Machine-learning estimates, not calculations

crystal  case  method  result
monoclinic HfO2  one Si atom in place of a host O atom with a single Ni atom replacing Hf as its nearest neighbour  ML-HSE06  binding energy at E_F = the host's own trapped hole's level 1.04 eV
hexagonal gallium nitride  Mn substitutional on Ga next to vanadium at an interstitial site  ML-estimated hybrid DFT (HSE06)  binding energy (positive if they attract) (Mn_Ga(0) + vanadium_i(+3) → Mn_Ga–vanadium_i(+3)) 0.64 eV
3C-SiC  1NN complex of the Cr_Si substitutional defect with one F atom in place of a host Si atom  estimated HSE06  stabilization energy of the pair in Cr_Si(0) + F_Si(-1) → Cr_Si–F_Si(-1) 1.06 eV
α-Al2O3  Cu on Al's site next to Zn on Al's site  ML-predicted HSE06  complex binding energy with E_F at the valence band's top -0.32 eV